Estimates for ideal, clean interfaces

compound	theory	remark	result
cubic CoSi(100) on a rhombohedral Ga$_{3}$PO$_{7}$(11-20) substrate	ML-r²SCAN+rVV10	this method failed a lab check: work of separation	work per unit area to separate the interface into two free surfaces 2.33 J/m2
cubic Co(100) on a monoclinic Cu$_{6}$Sn$_{5}$(100) substrate	ML-r²SCAN+rVV10	-	work per unit area to separate the interface into two free surfaces 2.85 J/m2
cubic Ca(110) on a tetragonal Pt$_{3}$Ge(101) substrate	ML-r²SCAN+rVV10	-	work per unit area to separate the interface into two free surfaces 3.18 J/m2
hexagonal MoSe$_{2}$(0001) on a rhombohedral YOF(01-12) substrate	ML-r²SCAN+rVV10	-	work per unit area to separate the interface into two free surfaces 0.36 J/m2
Ti(0001)/BiOCl(001)	ML-r²SCAN+rVV10	this method failed a lab check: a work of adhesion's change between two substrates	reversible work per unit area to separate the interface into two free surfaces 2.15 J/m2
cubic ZnSe(100) on a cubic SrN$_{2}$O$_{6}$(100) substrate	ML-r²SCAN+rVV10	-	work per unit area to separate the interface into two free surfaces 0.33 J/m2
Fd-3m NdMg2(111) on P63/mmc Ho(0001)	ML-r²SCAN+rVV10	-	work per unit area to separate the interface into two free surfaces 2.42 J/m2
monoclinic Pt$_{3}$Si(11-1) on a cubic ZrW$_{2}$(111) substrate	ML-r²SCAN+rVV10	-	work per unit area to separate the interface into two free surfaces 5.69 J/m2
tetragonal NbPd$_{3}$(101) on a rhombohedral FeBO$_{3}$(10-11) substrate	ML-r²SCAN+rVV10	this method failed a lab check: work of separation	work per unit area to separate the interface into two free surfaces 2.49 J/m2
cubic NdTe(100) on a tetragonal PdHg(101) substrate	ML-r²SCAN+rVV10	-	work per unit area to separate the interface into two free surfaces 1.48 J/m2
tetragonal SnO$_{2}$(110) on a cubic AgBr(100) substrate	ML-r²SCAN+rVV10	-	work per unit area to separate the interface into two free surfaces 0.73 J/m2
rhombohedral MoB$_{2}$(10-14) on a cubic Na$_{2}$Te(111) substrate	ML-r²SCAN+rVV10	this method failed a lab check: work of separation	work per unit area to separate the interface into two free surfaces 0.73 J/m2
cubic BAs(110) on an orthorhombic Sr$_{2}$PdO$_{3}$(001) substrate	ML-r²SCAN+rVV10	-	work per unit area to separate the interface into two free surfaces 0.5 J/m2
cubic Pt(100) on a tetragonal Ba$_{2}$CaWO$_{6}$(110) substrate	ML-r²SCAN+rVV10	this method failed a lab check: work of separation	work per unit area to separate the interface into two free surfaces 1.61 J/m2
tetragonal BaO$_{2}$(110) on a cubic NaBr(100) substrate	ML-r²SCAN+rVV10	-	work per unit area to separate the interface into two free surfaces 0.44 J/m2
trigonal Mg$_{3}$Sb$_{2}$(10-11) on a tetragonal La$_{2}$Pd$_{2}$O$_{5}$(100) substrate	ML-r²SCAN+rVV10	-	work per unit area to separate the interface into two free surfaces 1.19 J/m2
Ga(010)/Si-terminated CoSi(111)	ML-r²SCAN+rVV10	this method has passed no lab check, and failed one on pairs that react	reversible work per unit area to separate the interface into two free surfaces 2.93 J/m2
hexagonal Re(10-10) on a monoclinic TaSb$_{2}$(001) substrate	ML-r²SCAN+rVV10	-	work per unit area to separate the interface into two free surfaces 4 J/m2
P42/mnm SnO2(100) on P2/c MgWO4(010)	ML-r²SCAN+rVV10	-	work per unit area to separate the interface into two free surfaces 0.66 J/m2
cubic ZrN(100) on an orthorhombic Cu$_{2}$HgSiS$_{4}$(110) substrate	ML-r²SCAN+rVV10	this method failed a lab check: work of separation	work per unit area to separate the interface into two free surfaces 1.19 J/m2
cubic BeS(110) on a tetragonal BaO$_{2}$(001) substrate	ML-r²SCAN+rVV10	-	work per unit area to separate the interface into two free surfaces 0.44 J/m2
Pb(001)/YF$_{3}$(010)	ML-r²SCAN+rVV10	this method failed a lab check: a work of adhesion's change between two substrates	reversible work per unit area to separate the interface into two free surfaces 0.27 J/m2
hexagonal AuSn(0001) on a hexagonal Ti$_{5}$Si$_{3}$(0001) substrate	ML-r²SCAN+rVV10	-	work per unit area to separate the interface into two free surfaces 3.41 J/m2
P63/mmc Pt2B(0001) on Im-3m V(110)	ML-r²SCAN+rVV10	-	work per unit area to separate the interface into two free surfaces 5.19 J/m2
cubic BAs(111)A on a rhombohedral Ba$_{2}$NF(0001) substrate	ML-r²SCAN+rVV10	-	work per unit area to separate the interface into two free surfaces 0.77 J/m2
Fm-3m Al(100) on Cmcm NiB(110)	ML-r²SCAN+rVV10	-	work per unit area to separate the interface into two free surfaces 3.25 J/m2
Pnma Ru2Si(010) on Pm-3m Sr3BiN(110)	ML-r²SCAN+rVV10	this method failed a lab check: work of separation	work per unit area to separate the interface into two free surfaces 1.23 J/m2
orthorhombic NdScO$_{3}$(100) on a rhombohedral RbLaO$_{2}$(10-14) substrate	ML-r²SCAN+rVV10	-	work per unit area to separate the interface into two free surfaces 0.95 J/m2
hexagonal TaB$_{2}$(10-12) on a cubic SrS(100) substrate	ML-r²SCAN+rVV10	this method failed a lab check: work of separation	work per unit area to separate the interface into two free surfaces 1.37 J/m2
P63/mmc Ti2AlC(0001) on R-3m RbDyO2(10-11)	ML-r²SCAN+rVV10	this method failed a lab check: work of separation	work per unit area to separate the interface into two free surfaces 1.66 J/m2
cubic ZrW$_{2}$(100) on an orthorhombic In$_{4}$Se$_{3}$(010) substrate	ML-r²SCAN+rVV10	this method failed a lab check: work of separation	work per unit area to separate the interface into two free surfaces 1.96 J/m2
tetragonal Hf$_{2}$Ge(101) on a cubic NdHg(100) substrate	ML-r²SCAN+rVV10	-	work per unit area to separate the interface into two free surfaces 2.53 J/m2